Output of a DFT surrogate for real and hypothetical materials:

ML-DFT-PBEsol run on (1 0 0) OZr4 surface (Cmce) finished: surface energy per unit area = 1.9 J m-2
ML-r2SCAN+rVV10 run on (0 0 1) Bi3Ni4O4P4 surface (I4/mmm) finished: surface energy per unit area = 0.4 J m-2
ML-DFT-r2SCAN run on (10-10) Ag4Be3Cd3Se13Tl3 surface (P63mc) finished: surface energy per unit area = 0.3 J m-2
ML-DFT-r2SCAN run on (0 0 1) Al2Ge3Sm3 surface (Cmcm) finished: surface energy per unit area = 1.0 J m-2
ML-DFT-r2SCAN run on (4 0 1) OPtZr surface (Cmce) finished: surface energy per unit area = 1.3 J m-2
ML-r2SCAN+rVV10 run on (0 0 1) Hf4S12Sc2Sr surface (P-1) finished: surface energy per unit area = 0.4 J m-2
ML-r2SCAN+rVV10 run on (1 1 0) Ag7Pd surface (Fm-3m) finished: surface energy per unit area = 1.4 J m-2
ML-DFT-r2SCAN run on (1 1 1) Be13C4Dy6Rh8Y surface (Cmcm) finished: surface energy per unit area = 1.8 J m-2
ML-r2SCAN+rVV10 run on (1 0 0) CaNPm2Tl surface (P4/mmm) finished: surface energy per unit area = 1.2 J m-2
ML-DFT-r2SCAN run on (1 0 0) GeNa3Se2Te surface (P21/c) finished: surface energy per unit area = 0.2 J m-2
ML-r2SCAN+rVV10 run on (0 1 0) As4K7Ta surface (Pmn21) finished: surface energy per unit area = 0.3 J m-2
ML-DFT-r2SCAN run on (1 0 1) sodium sulfite surface (P21/c) finished: surface energy per unit area = 0.4 J m-2